Approximate values: calculated results with some random noise added.

In approximate HSE06 hybrid DFT, the (0/+) donor level above the valence band associated with Mn on Ga's site in wurtzite GaN (P63mc) is about 0.9 eV.
For the (−/0) acceptor level above the valence band for zinc incorporated on the indium sublattice (Zn$_{In}$) in bixbyite In$_2$O$_3$ (Ia$\bar{3}$), the approximate HSE06 hybrid DFT value is about 1.4 eV.
With exchange and correlation described by approximate HSE06 hybrid DFT, the E$_{bind}$ for neutral defects (energy released on pairing) for the sulfur-vacancy pair (S$_{O}$–V$_{Hf}$) in monoclinic HfO$_2$ (remark: S_O–v_Hf(0) can rearrange into a lower defect; S_O–v_Hf can rearrange into a lower defect; the host may rearrange around v_Hf(0)) is 6.76 eV.
The short answer is that the approximate PBE0 E$_{bind}$ for (F$_{O}$–Si$_{Zr}$)$^{-}$ formed from F$_{O}^{+}$ + Si$_{Zr}^{2-}$ (energy released on pairing) for the fluorine-silicon pair (F$_{O}$–Si$_{Zr}$) in monoclinic O$_2$Zr (P2$_1$/c) (remark: some electrons of Si_Zr(-2) may be the host's own) is 0.4 eV.
Modelling a Cr$_3$Mo gate on amorphous SiO$_2$ (remark: a learned potential made the glass) with approximate r2SCAN meta-GGA, one finds that the unrelaxed work of adhesion is about 1.45 J/m2.
If you need the E$_{bind}$ for neutral defects (energy released on pairing) for the sulfur-fluorine pair (S$_{O}$–F$_{i}$) in alpha-quartz O$_2$Si (P3$_2$21) (remark: F_i can rearrange into a lower defect), approximate HSE06 hybrid DFT gives about 1.75 eV.
Checked the approximate HSE06 hybrid DFT E$_{bind}$ for (C$_{Si}$–C$_{Si}$)$^{-}$ formed from C$_{Si}^{0}$ + C$_{Si}^{0}$ + e⁻ (energy released on pairing) for the carbon-carbon pair (C$_{Si}$–C$_{Si}$) in diamond cubic Si (Fd$\bar{3}$m) and got about -0.95 eV.
Checked the approximate HSE06 hybrid DFT metastable (3−/2−) triple acceptor level below the conduction band for the tantalum-vacancy pair (Ta$_{Zr}$–V$_{Zr}$) in monoclinic O$_2$Zr and got 3.28 eV.
The approximate HSE06 (Ansatz, on a learned potential's structure, coarse mesh) prediction for the segregation energy normalized by the number of defects of the W Σ9(114) GB (model 2) with one interstitial Cl atom at position 2 and one substitutional Cl atom at the large-volume site is about -3.17 eV.
When the carbon-cadmium pair (C$_{N}$–Cd$_{Ga}$) in wurtzite GaN (P6$_3$mc) is treated with approximate r2SCAN meta-GGA, the ΔE relative to the closest pair (lowest found, q = -2, d = 3.74 Å) is about -0.68 eV.
